Ba4 Ga3 O12 Ti1(110) (P21, #4) | ML-r2SCAN meta-GGA | specific surface energy: 0.75 J m-2
Ti2Tc2AlC3 (R-3m), (10-14) surface | ML-r2SCAN meta-GGA | specific surface energy: 2.04 J m-2